Rough figures, taken from calculations and perturbed at random.

The approximate HSE06 result for the metastable transition level below conduction band (-2/-3) of a complex of a hydrogen interstitial and a native oxygen interstitial in m-zirconia is about 2.11 eV.
This section concerns a complex of a nitrogen substitutional on oxygen and a strontium substitutional on zirconium in monoclinic zirconia, whose metastable transition level below conduction band (-2/-3) in approximate HSE06 is about 2.69 eV.
In this work, the binding energy (positive if they attract) (Fermi level at the conduction band's bottom) for a complex of a magnesium substitutional on hafnium and a tantalum substitutional on hafnium in monoclinic hafnium oxide at the approximate HSE06 level is about -0.39 eV.
The approximate HSE06 value of the binding energy (positive if they attract) (Fermi level at mid-gap) for a complex of an aluminum substitutional on silicon and a sodium interstitial in quartz (silica) (P3221, No. 154) is about 0.9 eV.
